Values estimated by a neural network for real and hypothetical materials.

## MgZrAl3Ru5 in Cmcm, no. 63
ML-DFT (r2SCAN) results
worst-axis ρ_0λ: 11.8 ×10⁻¹⁶ Ω m²

## Mg6AgGe3 in P21/m, no. 11
ML-DFT (r2SCAN) results
worst-axis ρ_0λ: 60 ×10⁻¹⁶ Ω m²